# Approximate values from a learned model for possibly hypothetical materials (not simulated directly)

orthorhombic Al8 Mg2 Rh1 Sc6 Zr2 [Pmma] / ML-r²SCAN / intraband plasma frequency 2.30 eV
monoclinic Ba1 Mg3 N4 Ti1 [Cm], O substitutional on N (ON), in the growth regime where the defect forms most readily / ML-r2SCAN with HSE06 band edges (remark: further charges may be stable) / defect formation energy E^f for a mid-gap Fermi level -0.04 eV
tetragonal Ge4 Sc5 [P4₁2₁2], (100) surface / ML-r²SCAN / work function Φ 3.86 eV
KMgH9C2O10 [P-1] / ML-HSE06 / high-frequency dielectric constant ε_∞ 2.19
hexagonal O4 P1 Tl3 [P6₃], P vacancy hopping, ion charge: 2, path: the easiest / ML-r2SCAN on a learned potential's paths / migration barrier 1.54 eV
rhombohedral Ga1 Se1 [R3m], Co at an interstitial site (Coᵢ), in the growth regime where the defect forms most readily / ML-r2SCAN+rVV10 with HSE06 band edges (remark: further charges may be stable) / defect formation energy E^f for a mid-gap Fermi level 1.68 eV
HfCuAu [I4mm], Cu and Hf on each other's sites, charge: 0 / ML-r²SCAN / E_f (close antisite pair) 1.87 eV
rhombohedral B1 Cu1 S2 [R3c], H at an interstitial site (Hᵢ) / an ML model of the study of a defect (r2SCAN, against HSE06's band edges) (remark: further charges may be stable) / formation energy of the defect with the Fermi level at mid-gap, under growth conditions that favour it 1.16 eV
orthorhombic Hf1 N3 Ta1 [Cmcm] / ML-r²SCAN / modulus of elasticity in shear 161 GPa
K2Co2O3 [C2/m] / ML-r²SCAN / electronic contribution to the dielectric constant from r2SCAN 3.81
P6₃/mmc La(0001)/I4/mmm Ca₄As₂O(001) contact / ML-r2SCAN+rVV10 with HSE06 band edges (remark: this method failed a lab check) / E_c − E_F at the interface 0.04 eV
tetragonal I1 Li1 O4 [I4₁/a] / ML-r²SCAN / enthalpy of formation -0.68 eV per atom
trigonal Cr1 Fe1 Ga1 O8 Sc3 [P3̄], Cr vacancy hopping, ion charge: 1, path: the easiest / ML-r2SCAN on a learned potential's paths / migration barrier 2.69 eV
Ga(010)/TaN-terminated Ta₂N(112̄1) interface / ML-r2SCAN+rVV10 (remark: this method failed a lab check) / reversible work per unit area to separate the interface into two free surfaces 2.77 J/m²
CaAg4Ga [P-3] / ML-r²SCAN / intraband plasma frequency 4.81 eV
Li2BaSrAsP [P3m1], Ba vacancy, in the growth that favours it most / ML-r2SCAN+rVV10 with HSE06 band edges (remark: further charges may be stable) / defect formation energy E^f for a mid-gap Fermi level 1.97 eV
tetragonal In1 Se3 Ti1 [I4mm] / ML-HSE06 / estimated E_g 0.14 eV
tetragonal Lu1 O5 Y4 [I4/m], neutral missing O atom (VO), O-rich limit / ML-r²SCAN / formation enthalpy 6.30 eV
R-3m NaScO2(0001) on Fm-3m Cu(110), fit 4 / ML-r2SCAN+rVV10 (remark: this method failed a lab check) / work per unit area to separate the interface into two free surfaces 0.78 J/m²
cubic Al3 Ge3 I1 Na4 O12 [P4̄3n] / ML-r²SCAN / electron band mass 0.45 mₑ
tetragonal Mo2 Pt1 Si2 [P4/mbm], (111) surface / ML-r²SCAN / work function Φ 4.72 eV
tetragonal Ge1 Se2 [I4̄2d], vanadium substitutional on Ge / ML-HSE06 (remark: further charges may be stable) / (0/−1) CTL above the VBM 1.00 eV
RuWO6 [P21] / ML-r2SCAN+rVV10 / estimated E_g 0.00 eV
bilayer TaMoCl4 / ML-r2SCAN+rVV10 (remark: this method failed a lab check) / energy per unit area required to separate the layers 0.230 J/m²